Values estimated by a neural network for possibly hypothetical materials.

When In0.1875Al0.75Ga0.0625As/In0.625Al0.375P on InAs(001) is calculated with ML-HSE06 + SOC (remark: this method failed a lab check), the CBO (second layer relative to the first layer) is 0.00 eV.
When the interface of Al$_x$Ga$_{1-x}$Sb (x = 0.75) with CdSe, (001) orientation, at the in-plane lattice constant of AlSb is calculated with ML-HSE06 + SOC (remark: this method failed a lab check), the CBO (second layer relative to the first layer) is -1.23 eV.
We ran ML-HSE06 + SOC on the interface of In$_x$Ga$_{1-x}$As (x = 0.5625) with ZnTe, (001) orientation, at the in-plane lattice constant of ZnTe (remark: this method failed a lab check) and found that its CBO (second layer relative to the first layer) is 1.48 eV.
We ran ML-HSE06 + SOC on In0.8125Al0.1875As0.125P0.875/Al0.75Ga0.25As on GaAs(001) (remark: this method failed a lab check) and found that its CBO (second layer relative to the first layer) is 0.22 eV.
When the interface of InP with InAs$_{1-x}$P$_x$ (x = 0.8125), (110) orientation, at the in-plane lattice constant of InP is calculated with ML-HSE06 + SOC (remark: this method failed a lab check), the CBO (second layer relative to the first layer) is -0.06 eV.
When the interface of In$_{0.25}$Ga$_{0.75}$As$_{0.6875}$Sb$_{0.3125}$ with Cd$_x$Mg$_{1-x}$S (x = 0.3125), (110) orientation, at the in-plane lattice constant of GaSb is calculated with ML-HSE06 + SOC (remark: this method failed a lab check), the CBO (second layer relative to the first layer) is 0.59 eV.
When the interface of AlAs$_{1-x}$P$_x$ (x = 0.3125) with Al$_x$Ga$_{1-x}$As (x = 0.375), (110) orientation, at the in-plane lattice constant of GaAs is calculated with ML-HSE06 + SOC (remark: this method failed a lab check), the CBO (second layer relative to the first layer) is 0.31 eV.
We ran ML-HSE06 + SOC on the interface of Si$_{1-x}$Ge$_x$ (x = 0.875) with Si$_{1-x}$Ge$_x$ (x = 0.96875), (110) orientation, at the in-plane lattice constant of Si (remark: this method failed a lab check) and found that its CBO (second layer relative to the first layer) is 0.02 eV.
When the interface of Hg$_{0.25}$Zn$_{0.75}$Se$_{0.625}$Te$_{0.375}$ with Zn$_{0.625}$Cd$_{0.375}$S$_{0.125}$Se$_{0.875}$, (001) orientation, at the in-plane lattice constant of GaSb is calculated with ML-HSE06 + SOC (remark: this method failed a lab check), the CBO (second layer relative to the first layer) is 0.09 eV.
We ran ML-HSE06 + SOC on the interface of Zn$_x$Cd$_{1-x}$Se (x = 0.3125) with Al$_{0.875}$Ga$_{0.125}$As$_{0.75}$Sb$_{0.25}$, (001) orientation, at the in-plane lattice constant of In$_{0.25}$Ga$_{0.75}$As (remark: this method failed a lab check) and found that its CBO (second layer relative to the first layer) is 0.85 eV.
When AlAs0.3125Sb0.6875/InSb on GaSb(001) is calculated with ML-HSE06 + SOC (remark: this method failed a lab check), the CBO (second layer relative to the first layer) is -0.39 eV.
When the interface of In$_{0.25}$Ga$_{0.75}$As$_{0.0625}$Sb$_{0.9375}$ with In$_x$Al$_{1-x}$Sb (x = 0.4375), (001) orientation, at the in-plane lattice constant of GaSb is calculated with ML-HSE06 + SOC (remark: this method failed a lab check), the CBO (second layer relative to the first layer) is 0.60 eV.
We ran ML-HSE06 + SOC on the interface of Cd$_{0.9375}$Mg$_{0.0625}$S$_{0.5625}$Te$_{0.4375}$ with In$_x$Ga$_{1-x}$P (x = 0.9375), (110) orientation, at the in-plane lattice constant of InAs (remark: this method failed a lab check) and found that its CBO (second layer relative to the first layer) is -0.31 eV.
We ran ML-HSE06 + SOC on the interface of AlAs$_{1-x}$P$_x$ (x = 0.5) with Al$_{0.9375}$Ga$_{0.0625}$As$_{0.25}$P$_{0.75}$, (001) orientation, at the in-plane lattice constant of GaAs (remark: this method failed a lab check) and found that its CBO (second layer relative to the first layer) is -0.08 eV.
We ran ML-HSE06 + SOC on the interface of InAs$_{1-x}$P$_x$ (x = 0.875) with In$_{0.8125}$Al$_{0.1875}$As$_{0.9375}$P$_{0.0625}$, (001) orientation, at the in-plane lattice constant of In$_{0.6875}$Ga$_{0.3125}$As (remark: this method failed a lab check) and found that its CBO (second layer relative to the first layer) is -0.13 eV.
When the interface of Hg$_x$Mg$_{1-x}$S (x = 0.0625) with Ge$_{1-x}$Sn$_x$ (x = 0.03125), (001) orientation, at the in-plane lattice constant of Si$_{0.6875}$Ge$_{0.3125}$ is calculated with ML-HSE06 + SOC (remark: this method failed a lab check), the CBO (second layer relative to the first layer) is -0.12 eV.